Machine-learning estimates, not calculations

Crystal  Case  Functional  Kinetic barrier to long-range diffusion [eV]
SiC  Cd on the Si site paired with a Si vacancy [+2], 4H  surrogate r2SCAN  4.16